ML-r2SCAN gives orthorhombic Y12Co5Hg (#71) a shear modulus of 27.9 GPa.